Formula; Space group; Functional; Reflectance (633 nm) [%]
Zn₆Mn₂Ti₄Sc₃Zr₂; No. 166; ML-DFT (r2SCAN); 53